Machine-learning estimates, not calculations

formula & system & method & migration barrier [eV] \\
\hline
zinc-blende ZnSe & vacancy-assisted Fe on Zn sites (with V_Zn) [0] & ML-estimated r2SCAN & 1.54 \\